InGaN (In content 12.5%)/In0.125Al0.5625Ga0.3125N heterojunction, pseudomorphic on GaN(0001)
functional: ML-HSE06 with spin–orbit coupling
remark: this method failed a lab check
valence-band offset (In0.125Ga0.875N minus In0.125Al0.5625Ga0.3125N): 0.38 eV

InAs/In0.75Al0.25As0.6875P0.3125 heterojunction, pseudomorphic on GaAs(110)
functional: ML-HSE06 with spin–orbit coupling
remark: this method failed a lab check
valence-band offset (InAs minus In0.75Al0.25As0.6875P0.3125): 0.39 eV

InGaAs (In content 43.75%)/InAlP (In content 12.5%) heterojunction, pseudomorphic on In0.9125Al0.0875As(001)
functional: ML-HSE06 with spin–orbit coupling
remark: this method failed a lab check
valence-band offset (In0.4375Ga0.5625As minus In0.125Al0.875P): 0.51 eV

GaAsP (P content 18.75%)/InP heterojunction, pseudomorphic on GaAs(001)
functional: ML-HSE06 with spin–orbit coupling
remark: this method failed a lab check
valence-band offset (GaAs0.8125P0.1875 minus InP): 0.23 eV

CdSTe (Te content 75%)/CdTe heterojunction, pseudomorphic on In0.25Al0.75Sb(001)
functional: ML-HSE06 with spin–orbit coupling
remark: this method failed a lab check
valence-band offset (CdS0.25Te0.75 minus CdTe): -0.22 eV

InGaAs (In content 50%)/In0.625Al0.3125Ga0.0625As heterojunction, pseudomorphic on In0.75Al0.25As(001)
functional: ML-HSE06 with spin–orbit coupling
remark: this method failed a lab check
valence-band offset (In0.5Ga0.5As minus In0.625Al0.3125Ga0.0625As): 0.20 eV

SiGe (Ge content 3.125%)/SiSn (Sn content 12.5%) heterojunction, pseudomorphic on Ge(001)
functional: ML-HSE06 with spin–orbit coupling
remark: this method failed a lab check
valence-band offset (Si0.96875Ge0.03125 minus Si0.875Sn0.125): -0.10 eV

Mg0.375Cd0.0625Zn0.5625O/InGaN (In content 18.75%) heterojunction, pseudomorphic on GaN(0001)
functional: ML-HSE06 with spin–orbit coupling
remark: this method failed a lab check
valence-band offset (Mg0.375Cd0.0625Zn0.5625O minus In0.1875Ga0.8125N): -0.43 eV

HgCdS (Hg content 18.75%)/Hg0.125Zn0.3125Mg0.5625S0.125Se0.875 heterojunction, pseudomorphic on InP(001)
functional: ML-HSE06 with spin–orbit coupling
remark: this method failed a lab check
valence-band offset (Hg0.1875Cd0.8125S minus Hg0.125Zn0.3125Mg0.5625S0.125Se0.875): -0.10 eV

SiGe (Ge content 3.125%)/SiGe (Ge content 12.5%) heterojunction, pseudomorphic on Si0.125Ge0.875(001)
functional: ML-HSE06 with spin–orbit coupling
remark: this method failed a lab check
valence-band offset (Si0.96875Ge0.03125 minus Si0.875Ge0.125): -0.04 eV

In0.75Al0.1875Ga0.0625As0.75Sb0.25/CdSTe (Te content 68.75%) heterojunction, pseudomorphic on GaAs0.0625Sb0.9375(001)
functional: ML-HSE06 with spin–orbit coupling
remark: this method failed a lab check
valence-band offset (In0.75Al0.1875Ga0.0625As0.75Sb0.25 minus CdS0.3125Te0.6875): 0.30 eV

GaAsSb (Sb content 62.5%)/ZnTe heterojunction, pseudomorphic on In0.1875Al0.8125As(001)
functional: ML-HSE06 with spin–orbit coupling
remark: this method failed a lab check
valence-band offset (GaAs0.375Sb0.625 minus ZnTe): 0.48 eV